Surrogate-model predictions

Task: estimate the estimated r2SCAN result for Sr_i migration in θ-Al2O3 (charge state +2).
Answer: migration barrier 1.09 eV

Task: estimate the estimated r2SCAN result for P_i migration in 3C-CSi (charge state +3).
Answer: migration barrier 2.49 eV

Task: estimate the surrogate HSE06 result for Lu_i migration in cuprite Cu2O (charge state +3).
Answer: migration barrier 1.05 eV

Q: What does ML-estimated r2SCAN give for the vanadium–vacancy pair moving on the zirconium sublattice in rocksalt NZr?
A: The migration barrier is 3.6 eV.

Task: estimate the estimated r2SCAN result for Fe migration by the interstitial mechanism in GaN [P63mc] (wurtzite, charge +3).
Answer: migration barrier 1.55 eV

Task: estimate the ML-estimated r2SCAN result for Fe_i migration in zircon-type HfO4Si (charge state +2).
Answer: migration barrier 0.55 eV

Q: What does ML-estimated r2SCAN give for the copper–vacancy pair moving on the zinc sublattice in wurtzite OZn (charge state -3)?
A: The migration barrier is 1.14 eV.

Task: estimate the ML-predicted HSE06 result for Ta migration by the interstitial mechanism in AlAs [F-43m] (zinc-blende, charge +1).
Answer: migration barrier 1.86 eV

Q: What does estimated r2SCAN give for H_i migration in bixbyite In2O3 (charge state +1)?
A: The migration barrier is 0.94 eV.

Task: estimate the estimated r2SCAN result for the carbon–vacancy pair moving on the nitrogen sublattice in β-N4Si3 (charge state +2).
Answer: migration barrier 4.13 eV

Q: What does ML-predicted r2SCAN give for Br migration by the interstitial mechanism in MgO [Fm-3m] (rock-salt, charge +3)?
A: The migration barrier is 2.3 eV.

Task: estimate the estimated r2SCAN result for In_i migration in tetragonal O3SrTi (charge state +1).
Answer: migration barrier 1.02 eV